Compound	Space group	Method	Spectral reflectance R(λ) at 550 nm [%]
TiCuNi6	P4/nmm, tetragonal	ML-DFT (r2SCAN)	66
Hf3Ag	Immm, orthorhombic	ML-DFT (r2SCAN)	57
AlAg4In3	R-3m, rhombohedral	ML-DFT (r2SCAN)	77
LaIn2Al2	Fddd	ML-DFT (r2SCAN)	65
Y4Sc2PSe	P2/m	ML-r2SCAN+rVV10	40
Ca2AlGe3	Fmmm, orthorhombic	ML-DFT (r2SCAN)	41
LaIn4Ge2	Cmmm, orthorhombic	ML-DFT (r2SCAN)	70
Y3Sc6Tl5V4Pt2	P4/mmm, tetragonal	ML-DFT (r2SCAN)	50
Al2GaCo13Si7Ag2	P21, monoclinic	ML-DFT (r2SCAN)	48
Hf3CSn	P3m1, trigonal	ML-DFT (r2SCAN)	46
SrCu6Ti4	P-6m2, hexagonal	ML-DFT (r2SCAN)	53
Ba3Y2Ti2In6Ga2	I4mm, tetragonal	ML-DFT (r2SCAN)	52
Ca3RhZn	P21/m, monoclinic	ML-DFT (r2SCAN)	54
LaRh9Pt2	I41/amd, tetragonal	ML-DFT (r2SCAN)	71
K2Nb9AgRh3	P-43n, cubic	ML-DFT (r2SCAN)	59
Ca3Au2Al4	C2/m, monoclinic	ML-DFT (r2SCAN)	62